Machine-learning estimates, not calculations

## Ta₂Te₃(201̄) on top of CaSb₂O₆(101̄1)
ML-estimated r2SCAN+rVV10 results
remark: this method failed a lab check: work of separation
work of separation: 0.32 J/m²

## Ir(111) on top of Ti₂AlN(0001)
ML-estimated r2SCAN+rVV10 results
work of separation: 6.52 J/m²